Machine-learning estimates, not calculations

[ML-predicted r²SCAN+rVV10] tetragonal CrO₂ (101) covered by orthorhombic PtSi (011): work of separation = 2.55 J/m²
[ML-predicted r²SCAN+rVV10] hexagonal Ti₂AlC (0001) covered by bcc Mo (111): work of separation = 4.15 J/m²